Estimates, from a fitted model

# ML-estimated thermal conductivity [W/(m K)]; ML-estimated formation enthalpy [eV atom⁻¹]; ML-estimated Debye temperature Θ_D [K]
Ca₁.₀₀₄Mg₀.₉₈₂Fe₀.₀₀₉₃Co₀.₀₀₁₆Mn₀.₀₀₃C₂O₆: 5.6 -2.4 580
potassium mercury bromide KHgBr₃: 0.36 -1.2 130
rubidium sulfide RbS₃: 1.1 -0.63 180
Ba0.25K0.75Fe2As2: 2.7 -0.43 260
Ba0.16Sr0.84SnO3: 3.3 -2.6 520
copper cobalt tin sulfide CuCo₀.₇₅Sn₁.₂₅S₄: 1.4 -0.54 300
O3Ni3As4: 15 -0.79 360
Al0.78Ga0.22N: 30 -1.4 840
EuMn₃Ge₂As₄: 2.2 -0.48 270
PCS3O5F13: 1.0 -1.9 200
thulium vanadium selenide TmVSe₄: 1.6 -1.2 200
BaSbPbS₃F: 0.67 -1.5 190
Eu4I4O7: 2.4 -2.5 210
strontium copper magnesium chloride SrCuMgCl₆: 1.1 -1.9 230
GeC (germanium carbide): 536 0.12 740
copper iron sulfide Cu₄Fe₂₁S₂₅: 3.6 -0.58 330
cesium silver indium telluride Cs₀.₀₆Ag₀.₉₄InTe₂: 1.0 -0.32 150
aluminum calcium sulfide AlCa₄S₈: 1.6 -1.8 350
zinc magnesium selenide Zn₀.₈₇Mg₀.₁₃Se: 4.7 -0.9 270
silver yttrium dysprosium fluoride Ag₂YDyF₈: 1.2 -3.3 290
cadmium calcium lead oxide Cd₁.₆Ca₀.₄PbO₄: 2.2 -1.5 310
Cd0.9Mg0.1Te: 2.1 -0.56 160
Ba3.6Dy0.4Bi3: 0.59 -1.1 140
cadmium magnesium tin arsenide Cd₀.₆Mg₀.₄SnAs₂: 3.0 -0.24 240